# Estimates from a network trained on simulations for real and hypothetical materials

| Formula | Symmetry | Case | Theory | Remark | Result |
|---|---|---|---|---|---|
| a-Te0.46Nb0.32Ta0.22O2.27 | - | - | ML-r²SCAN+rVV10 | a learned potential made the glass | mass density 5.59 g/cm^3 |
| ordered CoGa0.5In0.5 | P4/mmm, tetragonal | - | ML-DFT-r2SCAN | - | unscreened plasma frequency 3.49 eV |
| amorphous Ta85Hf8Li7 oxide | - | - | ML-r²SCAN with HSE06's shift | a learned potential made the glass; this method failed a lab check | estimated Tauc gap 4.69 eV |
| YScO3–BaHf0.75Ge0.25O3 heterointerface, coherently strained to (001)-oriented PrScO3 | - | - | an ML model of a dielectric-dependent hybrid with spin–orbit coupling | this method failed a lab check | valence band offset ΔEv (positive if lower in BaHf0.75Ge0.25O3) 0.45 eV |
| ZrCr8 | I4/mmm, tetragonal | - | ML-DFT-r2SCAN | - | unscreened plasma frequency 2.34 eV |
| C17H14S | P-1 | - | ML-DFT-HSE06 | - | high-frequency dielectric constant ε∞ 3.23 |
| NiMo2O16P4 | P21/c, monoclinic | - | ML-r²SCAN+U | - | K0 61 GPa |
| TiTe4 | P4/mcc, tetragonal | - | ML-DFT-r2SCAN | - | formation energy per atom -0.46 eV atom⁻¹ |
| AgVRb2F9 | C2, monoclinic | - | ML-r²SCAN+U | - | hole eff. mass 14.5 m0 |
| InMg3N3 | Pnma, orthorhombic | - | ML-r²SCAN, quasi-harmonic to first order | - | average linear CTE at 300 K (r2SCAN) 10.1 ppm/°C |
| a-Al23.5Zr8Y4.4Hf4O48.7N11.4 | - | - | ML-DFT-r2SCAN | a learned potential made the glass | static dielectric constant 14.6 |
| SrNiRuO6 | P6222 | (10-11) surface | ML-r²SCAN+U | - | E_vac − E_VBM 6.02 eV |
| Mo2BeNa2Si3N8 | P63/mmc, hexagonal | - | ML-r²SCAN+rVV10, quasi-harmonic to first order | - | average linear CTE at 300 K (r2SCAN) 5.5 ppm/°C |
| SnF4 (001) [I4/mmm] covered by In6S7 (101) [P21/m] | - | - | ML-r²SCAN+rVV10 | this method failed a lab check | W_sep 0.35 J/m² |
| AlSr3Na3P4 | P63mc, hexagonal | - | ML-r²SCAN+rVV10 | - | CBM effective mass 0.39 m0 |
| Hf(0001) on BaO-ended BaZrO3(001) (cubic perovskite structure) | - | - | ML-r²SCAN+rVV10 with HSE06 band edges | - | electron barrier height 0.47 eV |
| CaMg2As2 (0001) [P-3m1]/AlP (110) [F-43m] interface | - | - | ML-r²SCAN+rVV10 with HSE06 band edges | - | valence band offset ΔEv (positive if lower in AlP) 0.79 eV |
| Co2ScLaC2 | Pmm2, orthorhombic | - | ML-DFT-r2SCAN | - | K0 124 GPa |
| β-(Al0.375Ga0.625)2O3–β-(In0.125Ga0.875)2O3 heterointerface, coherently strained to (010)-oriented β-Al1.5Ga0.5O3 | - | - | an ML model of a dielectric-dependent hybrid with spin–orbit coupling | this method failed a lab check | conduction band offset ΔEc (positive if lower in β-Al0.75Ga1.25O3) -1.15 eV |
| SiGe (Ge fraction 0.1875)–SiGe (Ge fraction 0.3125) heterointerface, coherently strained to (110)-oriented GaAs | - | - | ML-HSE06 with spin–orbit coupling | this method failed a lab check | conduction band offset ΔEc (positive if lower in Si0.8125Ge0.1875) 0.09 eV |
| KMoHgF6 | P312 | - | ML-DFT-r2SCAN | - | estimated band gap 1.04 eV |
| InYLi2Te4 | P2/m, monoclinic | - | ML-DFT-r2SCAN | - | estimated band gap 0.00 eV |
| ZnNiCe | P-62m, hexagonal | - | ML-DFT-r2SCAN | - | unscreened plasma frequency 2.56 eV |
| RhPt6Sn4Ag3Ni2 | P4/mmm, tetragonal | - | ML-r²SCAN, quasi-harmonic to first order | - | average linear CTE at 300 K (r2SCAN) 13.2 ppm/°C |